Machine-learning estimates for possibly hypothetical materials

ML-r²SCAN run on Cs3BiO4 (P-1) finished: vibrational free energy at 600 K = -180 meV per atom